{"compound": "YS contact to AlN(10-10)", "method": "ML-r2SCAN with HSE06 band edges", "remark": "this method failed a lab check", "electron barrier [eV]": 2.14}
{"compound": "triclinic O₁₃Ta₄Zn₃", "space_group": "P-1, No. 2", "method": "ML-r2SCAN", "bulk modulus [GPa]": 161}